ML-DFT (r2SCAN) gives Cu₃Si₄AsPt₄Au₁₂ (Pc) a formation energy with SOC of -0.13 eV/atom. ML-r²SCAN+rVV10 predicts that Th₅ZnGa₄ (R3̄m) has a Young's modulus of 93 GPa. ML-r²SCAN+rVV10 and r²SCAN gives RaLaCuTe₂Se (Cmcm) a polaron-renormalised hole mass of 0.75 m_0. ML-r²SCAN with HSE06 band edges predicts that F on Se's site in Ga2Se3 (Imm2) (in the growth that favours it most) (remark: further charges may be stable) has an E_f(q = 0, EF = E_VBM) of 1.33 eV. ML-DFT (r2SCAN) gives Ti₈Nb₃SbO₂₆ (P1) a pressure coefficient of the band gap dE_g/dP of 8 meV/GPa. ML-DFT (r2SCAN) predicts that CaSrIr4Si4 (P4/mmm) has a Fermi-level DOS including spin-orbit effects of 0.285 per eV per atom. ML-r²SCAN with HSE06 band edges predicts that H at an interstitial site in LiInMo₃O₈ (P3m1) (at the chemical potential limit most favorable to the defect) (remark: further charges may be stable) has an E_f(q = -1, EF = E_VBM) of 3.60 eV. ML-DFT (r2SCAN) gives SbP₂Ga₆ (Cmcm) an interband imaginary permittivity ε″ at 5 eV of 8.35. ML-DFT (r2SCAN) predicts that Na2TcPb (F-43m) has a first (lowest) plasmon energy of 10.8 eV. ML-DFT (r2SCAN) gives Ir₂MnAl (Fm3̄m) an interband imaginary permittivity ε″ at 1.5 eV of 19.8. ML-DFT (r2SCAN) gives Na₂Mg₂O₃ (P31m) a theoretical density of 2.71 g/cc. ML-r²SCAN+SOC gives K₂Sn₆O₁₃ (C2/m) a r2SCAN band gap with spin-orbit coupling of 2.85 eV.